Surrogate-model predictions

K2UO4(001)/Ba3P4(110) interface
functional: estimated r2SCAN+rVV10
work of separation: 0.4 J/m²

CoSi2(110)/KErTe2(10-14) interface
functional: estimated r2SCAN+rVV10
remark: this method failed a lab check: work of separation
work of separation: 1 J/m²

CsO(010)/BaTe2(100) interface
functional: estimated r2SCAN+rVV10
work of separation: 0.7 J/m²

I41md TaP(103) on Fm-3m NbC(100)
functional: estimated r2SCAN+rVV10
work of separation: 1.7 J/m²

IrGe(001)/Ag2F(10-10) interface
functional: estimated r2SCAN+rVV10
work of separation: 2.2 J/m²

Ho(0001)/ZnO(0001)A interface
functional: estimated r2SCAN+rVV10
remark: this method failed a lab check: work of separation
work of separation: 4 J/m²

I-4 Zr3Te(101) on Im-3m Li(110)
functional: estimated r2SCAN+rVV10
work of separation: 1.5 J/m²

Bi2GeO5(100)/La2Si2O7(011) interface
functional: estimated r2SCAN+rVV10
work of separation: 0.9 J/m²

NbGa3(101)/Pr(0001) interface
functional: estimated r2SCAN+rVV10
work of separation: 2.8 J/m²

TiAl(101) on GeO2(0001) (quartz structure)
functional: estimated r2SCAN+rVV10
remark: this method failed a lab check: a work of adhesion's change between two substrates
work of separation: 1.3 J/m²

P63/mmc ZrNi3(10-11) on C2/c BiVO4(11-1)
functional: estimated r2SCAN+rVV10
remark: this method failed a lab check: work of separation
work of separation: 3.3 J/m²

AlB2(0001)/cubic C(111) interface
functional: estimated r2SCAN+rVV10
remark: this method failed a lab check: work of separation
work of separation: 5.2 J/m²